Estimated by a model fitted to DFT

With surrogate r²SCAN+rVV10, we obtain for Fm-3m TiC(100) on F-43m TiPtGe(100) (remark: this method failed a lab check: work of separation) a work of separation of 1.68 J/m2.
With surrogate r²SCAN+rVV10, we obtain for cubic InP(110) deposited on trigonal BaZnO2(01-12) a work of separation of 1.28 J/m2.
With surrogate r²SCAN+rVV10, we obtain for P6/mmm TiB2(0001) on R-3m Tl2O(0001) (remark: this method failed a lab check: work of separation) a work of separation of 1.76 J/m2.
Calculations on Ca(001) on Ca-ended CaZrO3(010) (orthorhombic perovskite structure) with surrogate r²SCAN+rVV10 (remark: this method failed a lab check: a work of adhesion's change between two substrates) yield a work of separation of 0.86 J/m2.
With surrogate r²SCAN+rVV10, we obtain for tetragonal CuAlSe2(110) deposited on spinel MgSc2S4(110) a work of separation of 0.69 J/m2.
Calculations on Sc(0001) deposited on SiO2(101) (α-cristobalite structure) with surrogate r²SCAN+rVV10 (remark: this method failed a lab check: a work of adhesion's change between two substrates) yield a work of separation of 1.57 J/m2.
With surrogate r²SCAN+rVV10, we obtain for Fm-3m TbAs(100) on Pnma Cr3C2(001) a work of separation of 2.5 J/m2.
With surrogate r²SCAN+rVV10, we obtain for cubic BeS(110) deposited on tetragonal KrF2(112) a work of separation of 1.14 J/m2.
Calculations on tetragonal PtS(101) deposited on cubic Tl2PtCl6(100) with surrogate r²SCAN+rVV10 yield a work of separation of 0.76 J/m2.
Calculations on tetragonal BaNb4O6(001) deposited on cubic CdTe(100) with surrogate r²SCAN+rVV10 (remark: this method failed a lab check: work of separation) yield a work of separation of 0.73 J/m2.
Calculations on I4/mcm Mo5Si3(100) on Fm-3m ErSb(100) with surrogate r²SCAN+rVV10 yield a work of separation of 2.29 J/m2.
Calculations on trigonal CdAs2O6(10-10) deposited on rhombohedral CuInO2(01-12) with surrogate r²SCAN+rVV10 yield a work of separation of 0.94 J/m2.
With surrogate r²SCAN+rVV10, we obtain for CuAu-I-type MnPt(110) deposited on tetragonal AgInS2(110) (remark: this method failed a lab check: work of separation) a work of separation of 1.66 J/m2.
With surrogate r²SCAN+rVV10, we obtain for zircon-type CaCrO4(100) deposited on β-Li3Sb(110) a work of separation of 1.45 J/m2.
Calculations on orthorhombic Pd7Se4(110) deposited on B35 CoSn(10-10) with surrogate r²SCAN+rVV10 yield a work of separation of 2.95 J/m2.
Calculations on R-3c Ni3C(01-12) on Cmcm TiSi2(001) with surrogate r²SCAN+rVV10 yield a work of separation of 4.04 J/m2.
Calculations on tetragonal Ir3Si(110) deposited on orthorhombic CuTe(001) with surrogate r²SCAN+rVV10 yield a work of separation of 1.83 J/m2.
With surrogate r²SCAN+rVV10, we obtain for orthorhombic RuB2(001) deposited on tetragonal FePt(001) a work of separation of 3.98 J/m2.
Calculations on rhombohedral Bi(0001) deposited on B2 HoHg(111) with surrogate r²SCAN+rVV10 yield a work of separation of 1.8 J/m2.
With surrogate r²SCAN+rVV10, we obtain for P63/mmc NiSb(10-11) on Fd-3m HfMo2(100) a work of separation of 3.89 J/m2.
With surrogate r²SCAN+rVV10, we obtain for orthorhombic Cr3C2(001) deposited on orthorhombic Ni2Si(001) a work of separation of 4.29 J/m2.
With surrogate r²SCAN+rVV10, we obtain for Fm-3m PbTe(100) on I41/amd ScVO4(110) a work of separation of 0.35 J/m2.
Calculations on hexagonal AlB2(0001) deposited on rhombohedral B6As(01-12) with surrogate r²SCAN+rVV10 (remark: this method failed a lab check: work of separation) yield a work of separation of 2.95 J/m2.
With surrogate r²SCAN+rVV10, we obtain for P-4m2 Si3Ge(210) [diamond structure (310)] on Fm-3m HgF2(100) a work of separation of 3.16 J/m2.